ML-DFT-r2SCAN predicts that Zr$_2$TiAu$_9$ (No. 123) has a SOC-corrected cohesive energy of 4.43 eV per atom. ML-r2SCAN+U predicts that CaZnMn$_2$F$_8$ (No. 65) has a valence-band separation E$_{v1}$ − E$_{v2}$ within the VBM spin channel of 0.040 eV. ML-r2SCAN+rVV10 predicts that TiB$_2$O$_5$ (No. 14) has a phonon free energy at 200 K of 110.3 meV atom⁻¹. ML-r2SCAN+U shifted to the HSE06 gap predicts that Ni$_3$SeO$_6$ (No. 148) has a RI at 589 nm (polarization ⊥ c) of 2.10. ML-r2SCAN+rVV10 gives Ag8Hg3Sn4ReSe16 (P1, No. 1) a maximum on-site magnetic moment of 1.01 Bohr magnetons. ML-DFT-r2SCAN gives Ba$_6$IrAu$_2$ (No. 58) a cohesive energy (E$_{coh}$) of 3.35 eV per atom. ML-DFT-r2SCAN gives YGa$_6$Al (No. 123) an elastic stiffness constant C$_{12}$ of 55 GPa. ML-r2SCAN+rVV10 gives K$_3$SrTeBr$_3$ (No. 123) an effective hole mass for density of states calculations of 2.92 mₑ. ML-DFT-r2SCAN predicts that Cu$_2$AgGa (No. 123) has an elastic stiffness constant C$_{12}$ of 114 GPa. ML-r2SCAN+rVV10 shifted to the HSE06 gap gives Rb$_5$KI$_6$ (No. 12) an absorption coefficient at 589 nm from direct transitions of 0.0 per μm. ML-DFT-r2SCAN predicts that YPt2Sn2 (I4/mmm) has an interband ε$_2$ at 5 eV of 8.24. ML-r2SCAN+rVV10 gives Si2H8Cl3CuN (C2/c) a first-order pressure coefficient of the electronic gap of -31 meV/GPa. ML-DFT-r2SCAN gives Ca$_2$FeGa$_3$Ge$_4$ (No. 115) a ρλ product along the least favorable axis of 119 ×10⁻¹⁶ Ω m². ML-DFT-r2SCAN predicts that PbReO4Cl (Pmn21) (at 300 K) has a lattice thermal conductivity of a polycrystal with 100 nm grains of 0.62 W/m·K. ML-DFT-r2SCAN predicts that Mn$_2$Co$_2$IrPtAl$_2$ (No. 115) has a volume per atom of 13.0 Å³/atom. ML-r2SCAN+rVV10 gives C2/m Ta$_2$Te$_3$(20$\bar{1}$) grown on Fm$\bar{3}$m TaN(100) a contact potential difference Φ(Ta$_2$Te$_3$) − Φ(TaN) of 1.73 eV. ML-r2SCAN+rVV10 predicts that C$_3$H$_7$ScN$_2$O$_2$S (No. 2) has an electron DOS mass m$_{de}$ of 7.7 mₑ. ML-r2SCAN+rVV10 predicts that amorphous Mg65Zr35 oxide (remark: a learned potential made the glass) has an average cation coordination number of 5.36. ML-r2SCAN+rVV10 gives C8H20Cl2CoO6 (P-1) an elastic stiffness constant C$_{33}$ of 34 GPa. ML-r2SCAN+U predicts that K$_3$Mn$_5$Cu$_2$O$_{13}$ (No. 99) has a magnetic energy difference ΔE = E$_{other}$ − E$_{FM}$ (lowest-energy other order) of -24 meV per magnetic atom. ML-r2SCAN + spin-orbit coupling gives Nd3Si2SbPbO13 (Amm2) a CB spin splitting of 0.1 meV. ML-DFT-r2SCAN predicts that Y$_3$Pd$_2$Ag$_9$ (No. 71) has an energy of the lowest plasmon mode of 9.4 eV. ML-optB86b-vdW gives Ni$_4$IrZn$_3$ (No. 51) a net magnetization of 0.001 μ_B/atom. ML-DFT-r2SCAN predicts that YZrSi (P4/nmm) has a Debye temperature T$_D$ of 361 K. ML-DFT-r2SCAN predicts that V$_3$CSb (No. 63) has an elastic stiffness constant C$_{33}$ of 290 GPa. ML-r2SCAN+rVV10 shifted to the HSE06 gap gives C$_6$H$_{10}$Cl$_6$N$_4$Ge (No. 14) an index of refraction for c-polarized light (589 nm) of 1.76. ML-DFT-r2SCAN gives Mn$_5$Ru$_6$Zn (No. 71) a logarithmic derivative of the magnetic moment with respect to volume of 1.06. ML-r2SCAN+rVV10 predicts that KBaAsO4 (P21212) has an elastic stiffness constant C$_{11}$ of 90 GPa. ML-DFT-r2SCAN gives Sc4MgCuAu2 (R-3m, No. 166) an elastic stiffness constant C$_{12}$ of 70 GPa. ML-DFT-r2SCAN predicts that Sc$_5$Sn$_2$S$_2$ (No. 64) has a net magnetization of 0.076 μ_B/atom. ML-DFT-r2SCAN predicts that SmMoO4F (P21/c) has an elastic stiffness constant C$_{33}$ of 142 GPa. ML-HSE06 + spin-orbit coupling predicts that the interface of GaSb$_{0.625}$As$_{0.375}$ with ZnTe$_{0.125}$Se$_{0.875}$ on In$_{0.5}$Al$_{0.5}$As(001) has an estimated bandgap of ZnSe$_{0.875}$Te$_{0.125}$ of 1.84 eV.